crystal  symmetry  case  functional  RPBE adsorption energy of N [eV]
barium metagermanate  No. 15  (10-1) slab  ML-RPBE  2.70